Estimates for ideal, clean interfaces

orthorhombic Ru5Si3(110) on tetragonal InGaSb2(100) [zincblende (110)] by ML-predicted r2SCAN+rVV10 (remark: this method failed a lab check: work of separation) -> separation work 2.57 J/m2
palmierite-type Sr3V2O8(0001) on cubic Ge(100) by ML-predicted r2SCAN+rVV10 -> separation work 0.56 J/m2
hexagonal AgCoO2(10-10) on 1:2 ordered perovskite Ba3MgNb2O9(10-12) by ML-predicted r2SCAN+rVV10 -> separation work 1.29 J/m2
hexagonal YGa2(11-20) on orthorhombic HfSi2(021) by ML-predicted r2SCAN+rVV10 -> separation work 2.27 J/m2
Pm-3m FeNi3(111) on R-3m B13C2(01-12) by ML-predicted r2SCAN+rVV10 -> separation work 3.97 J/m2
interface between Rh(001) and FeB-type TiB(210) by ML-predicted r2SCAN+rVV10 (remark: this method has passed no lab check, and failed one on pairs that react) -> ideal work of separation (W_sep) 5.43 J/m2
P63/mmc Hf(0001) on P-3m1 BaMg2Sb2(0001) by ML-predicted r2SCAN+rVV10 (remark: this method failed a lab check: work of separation) -> separation work 1.65 J/m2
cubic Pd3Sn(110) on cubic MgPd(110) by ML-predicted r2SCAN+rVV10 -> separation work 2.88 J/m2
D03 LaMg3(111) on tetragonal SrGa4(112) by ML-predicted r2SCAN+rVV10 -> separation work 1.75 J/m2
P63/mmc MoTe2(0001) on R-3m NaRhO2(0001) by ML-predicted r2SCAN+rVV10 -> separation work 0.57 J/m2
cubic YSe(100) on cubic SrPd2(111) by ML-predicted r2SCAN+rVV10 -> separation work 1.2 J/m2
cubic ZrIr3(110) on monoclinic Hf2Te(001) by ML-predicted r2SCAN+rVV10 -> separation work 3.33 J/m2
tetragonal Ta2B(001) on cubic Li2Se(110) by ML-predicted r2SCAN+rVV10 (remark: this method failed a lab check: work of separation) -> separation work 1.22 J/m2
tetragonal La2O2Te(103) on β-Mg2Si(110) by ML-predicted r2SCAN+rVV10 -> separation work 1.12 J/m2
TiAl3-type NbGa3(001) on cubic LuMg(111) by ML-predicted r2SCAN+rVV10 -> separation work 2.51 J/m2
R3c BaB2O4(11-20) on Fm-3m BaF2(111) by ML-predicted r2SCAN+rVV10 -> separation work 0.64 J/m2
P63/mmc Ti3Al(10-10) on P-31m Ta2N(11-2-1) by ML-predicted r2SCAN+rVV10 -> separation work 4.32 J/m2
interface between Ga(010) and TaN-terminated TaN(0001) (ε-TaN type) by ML-predicted r2SCAN+rVV10 (remark: this method has passed no lab check, and failed one on pairs that react) -> ideal work of separation (W_sep) 1.58 J/m2
monoclinic Ni3Sn4(100) on tetragonal AcOBr(001) by ML-predicted r2SCAN+rVV10 (remark: this method failed a lab check: work of separation) -> separation work 0.44 J/m2
tetragonal Ta2Si(112) on orthorhombic GeF2(101) by ML-predicted r2SCAN+rVV10 (remark: this method failed a lab check: work of separation) -> separation work 2.46 J/m2
Cmcm YGe3(001) on P-6m2 MoC(10-10) by ML-predicted r2SCAN+rVV10 -> separation work 2.77 J/m2
rhombohedral Ti5Al2C3(0001) on cubic HgF2(111) by ML-predicted r2SCAN+rVV10 (remark: this method failed a lab check: work of separation) -> separation work 5.89 J/m2
cubic BP(110) on rhombohedral Tl2O(0001) by ML-predicted r2SCAN+rVV10 -> separation work 0.4 J/m2
cubic ZrN(100) on A15 Cr3Si(110) by ML-predicted r2SCAN+rVV10 -> separation work 3.73 J/m2